# Approximate values from a learned model for materials that may not exist (not first-principles results)

ML-r2SCAN with HSE06 band edges predicts that Sm on Zn's site in MgZnS2 [Pmc21] (remark: further charges may be stable; 4f levels left out) has a transition level below conduction band (0/-1) of 0.1 eV.

ML-r2SCAN+U predicts that MnNi2GeSe2O11 [P-1] has a hole mass (along c) of 14 m_e.

ML-r²SCAN gives Sc7TaW12O48 [P1] a cohesive energy of 6.7 eV/atom.

ML-r²SCAN predicts that Sc2Mg3Zn [P-3m1] has a permittivity at 633 nm (ε2) of 17.

ML-r²SCAN predicts that SrIn4Al3 [P4/mmm] has an interband ε2 (5 eV) of 2.8.

ML-r2SCAN+U gives HgNi3O2(TeO3)2 [R-3m] a vibrational free energy (600 K) of -69 meV/atom.

ML-r²SCAN predicts that Mn6IrPt5 [P4/mmm] has a permittivity at 633 nm (ε2) of 38.

ML-r2SCAN+rVV10 with HSE06 band edges predicts that P63/mmc BN(0001) on Pm-3m BaSnO3(100), fit 2 has a conduction offset (film less substrate) of 3.2 eV.

ML-r²SCAN predicts that SrCo3Si2 [P6_3/mmc] has a volume of 16 Å³ per atom.

ML-r²SCAN predicts that the (110) surface of Hf2TiO3N2 [Cmc21] has a filled surface states above valence top of 0.21 eV.

ML-r2SCAN+rVV10 gives C6H6CoNO3S [P-1] a predicted gap slope with log volume of 0.5 eV.

ML-r²SCAN gives La2PdAl2 [C2/m] a plasmonic quality −ε1/ε2 at 633 nm of 0.2.

ML-r2SCAN shifted to the HSE06 gap predicts that Tb3VSiS7 [P6_3] has a refractive index at 589 nm (across c) of 2.7.

ML-r2SCAN+rVV10 predicts that Ba8Ag3B12Rh2Au9 [Pmma] has a sunlight absorbed by an opaque piece of 53 %.

ML-r²SCAN gives BaLa3Al8 [R3m] an interband ε2 (0.5 eV) of 84.

ML-r²SCAN predicts that Hf4N3O [Cmmm] has an elastic constant (C12) of 129 GPa.

ML-r²SCAN gives Ca2Cu3Zn2 [C2/m] a cohesive energy of 2.8 eV/atom.

ML-r²SCAN gives ordered Mg0.5Zn0.5AlCuPt [F-43m] a colour CIELAB (L*) of 78.

ML-r²SCAN predicts that Ru2GaP [P4/mmm] has a transverse sound speed of 3.0 km/s.

ML-r2SCAN+U gives Cs3CaV2F9 [P-3m1] a distance to the next conduction band of its spin of 0.5 eV.

ML-r²SCAN predicts that VAuP2 [P-3m1] has a Debye temperature of 343 K.

ML-r2SCAN+rVV10 with HSE06 band edges gives I4/mmm Ba2ZrS4(001) on P21/m HfS3(001) a conduction offset (film less substrate) of 0.7 eV.

ML-r2SCAN+rVV10 gives Y5BiGe4 [R-3m] a reflectance (650 nm) of 46 %.

ML-r²SCAN predicts that Sr5Ga3 [P6_3/mcm] has a reflectance (dip in reflectance) of 48 %.